Estimates, from a fitted model

# ML-estimated atomic volume [Å³ per atom]; ML-estimated bulk modulus [GPa]
K₃LiGeO₄: 16.10, 43.5
YGa₃: 19.26, 73
KBeSb: 27.5, 31.2
SrAsSe₃: 27.3, 31.9
Cd₃Co₆FGa₅O₁₆ (P6₃/m): 11.49, 152
Sr₂V₂FeHO₉ (P2₁/m): 12.60, 85
SrCrF₅: 14.09, 58
ScC₄NO₉: 16.18, 32.0
CsInO₈S₃: 16.81, 20.2
K5LiSi2NiO8: 15.33, 51
Ba₃SrZn₂Mo₂O₁₂: 13.27, 126
BaPtP₂S₈: 24.6, 23.2
Co₃(PbSe)₂: 18.34, 67
FePH₃Ba₄N₂O₃: 17.41, 48.7
CdBi2Hf4: 22.9, 99
Sr₂LuCoCu₂O₇: 12.70, 115
Ba₄H₆O: 19.23, 32.2
LiHoO₂: 12.88, 108
AsK₁₁Hg₂N₂S₄: 28.5, 21.9
Li₂.₃Al₀.₇ (Cmcm): 17.71, 23.2
BaH₂I₂O₉: 13.77, 32.9
K₂CaTiSn₂O₇F₂: 14.12, 95
KSr2InSi2: 30.4, 33.8
Ca₅P₃IO₁₂: 13.70, 86